Q: What does ML-DFT (r2SCAN) give for RbSc(SeO4)2 in P-3?
A: The hole effective mass in the ab plane is 7.6 m_0.

Q: What does ML-r²SCAN+U give for CrGdMn$_{2}$O$_{4}$ in P$\bar{3}$m1?
A: The hole effective mass in the ab plane is 2.79 m_0.

Q: What does ML-DFT (r2SCAN) give for Sr3AlN3 in R3m?
A: The hole effective mass in the ab plane is 4.1 m_0.

Task: estimate the ML-DFT (r2SCAN) result for Al$_{2}$Sr$_{2}$RbF$_{11}$ in I4/mmm.
Answer: hole effective mass in the ab plane 9.2 m_0

Task: estimate the ML-r²SCAN+rVV10 result for KPCl$_{6}$ in R$\bar{3}$m.
Answer: hole effective mass in the ab plane 1.59 m_0

Q: What does ML-r²SCAN+rVV10 give for Fr$_{3}$Sb$_{2}$Br$_{9}$ in P$\bar{3}$m1?
A: The hole effective mass in the ab plane is 1.52 m_0.

Q: What does ML-r²SCAN+rVV10 give for ordered Mg$_{0.5}$Zn$_{0.5}$Ga$_{2}$Se$_{4}$ in P$\bar{4}$?
A: The hole effective mass in the ab plane is 1.10 m_0.

Task: estimate the ML-r²SCAN+U+rVV10 result for Mn$_{3}$Rb$_{6}$Cl$_{14}$ in P3.
Answer: hole effective mass in the ab plane 23.8 m_0

Q: What does ML-r²SCAN+rVV10 give for CaSHI in P6$_{3}$mc?
A: The hole effective mass in the ab plane is 1.58 m_0.

Q: What does ML-r²SCAN+rVV10 give for Ba3Y2O5Br2 in I4/mmm?
A: The hole effective mass in the ab plane is 1.22 m_0.

Q: What does ML-DFT (r2SCAN) give for V$_{2}$LaGdO$_{8}$ in I$\bar{4}$m2?
A: The hole effective mass in the ab plane is 3.8 m_0.

Q: What does ML-r²SCAN+rVV10 give for Sr$_{8}$Sb$_{5}$F in I$\bar{4}$?
A: The hole effective mass in the ab plane is 0.47 m_0.

Q: What does ML-DFT (r2SCAN) give for ordered LiGa$_{0.5}$Al$_{0.5}$O$_{2}$ in P$\bar{3}$m1?
A: The hole effective mass in the ab plane is 2.23 m_0.

Q: What does ML-DFT (r2SCAN) give for Sr$_{4}$C$_{2}$HI in R$\bar{3}$m?
A: The hole effective mass in the ab plane is 4.8 m_0.

Q: What does ML-r²SCAN+rVV10 give for SmTlSe$_{2}$ in R$\bar{3}$m?
A: The hole effective mass in the ab plane is 0.43 m_0.

Q: What does ML-r²SCAN+rVV10 give for Hg$_{3}$Cu$_{4}$Cd$_{2}$Ca$_{3}$Se$_{12}$ in I$\bar{4}$2m?
A: The hole effective mass in the ab plane is 1.28 m_0.

Task: estimate the ML-DFT (r2SCAN) result for HfK$_{6}$O$_{5}$ in I4mm.
Answer: hole effective mass in the ab plane 4.7 m_0

Q: What does ML-r²SCAN+rVV10 give for K2Rb3N5Cl30 in I-4?
A: The hole effective mass in the ab plane is 10.7 m_0.

Q: What does ML-DFT (r2SCAN) give for Rb$_{2}$CsGe$_{9}$ in I$\bar{4}$m2?
A: The hole effective mass in the ab plane is 0.66 m_0.

Q: What does ML-r²SCAN+U give for Sn$_{11}$As$_{4}$O$_{21}$ in P$\bar{3}$c1?
A: The hole effective mass in the ab plane is 3.6 m_0.

Q: What does ML-DFT (r2SCAN) give for InAsO$_{4}$ in P3$_{1}$21?
A: The hole effective mass in the ab plane is 10.4 m_0.

Q: What does ML-DFT (r2SCAN) give for KCr$_{6}$F$_{12}$ in R$\bar{3}$?
A: The hole effective mass in the ab plane is 29.7 m_0.

Task: estimate the ML-r²SCAN+U result for Re$_{2}$NiBa$_{4}$O$_{12}$ in I4$_{1}$/a.
Answer: hole effective mass in the ab plane 3.8 m_0

Q: What does ML-DFT (r2SCAN) give for Bi$_{3}$B$_{2}$AlO$_{9}$ in P$\bar{3}$m1?
A: The hole effective mass in the ab plane is 1.18 m_0.

Task: estimate the ML-r²SCAN+rVV10 result for MgGa2Se4 in P-42m.
Answer: hole effective mass in the ab plane 0.77 m_0

Task: estimate the ML-DFT (r2SCAN) result for LiBTiO4 in P4/nmm.
Answer: hole effective mass in the ab plane 1.80 m_0

Task: estimate the ML-r²SCAN+rVV10 result for Li$_{2}$InCsCl$_{6}$ in R3.
Answer: hole effective mass in the ab plane 7.9 m_0

Task: estimate the ML-r²SCAN+rVV10 result for CaKAs in P$\bar{6}$2m.
Answer: hole effective mass in the ab plane 2.60 m_0

Q: What does ML-r²SCAN+rVV10 give for Sn$_{2}$MgRb$_{3}$Cl$_{9}$ in P$\bar{3}$m1?
A: The hole effective mass in the ab plane is 0.87 m_0.

Q: What does ML-DFT (r2SCAN) give for RhAgCaF$_{6}$ in P$\bar{3}$1c?
A: The hole effective mass in the ab plane is 9.4 m_0.

Task: estimate the ML-DFT (r2SCAN) result for AlMgAsS in R3m.
Answer: hole effective mass in the ab plane 0.45 m_0

Q: What does ML-DFT (r2SCAN) give for SrCuOF in P4/nmm?
A: The hole effective mass in the ab plane is 2.55 m_0.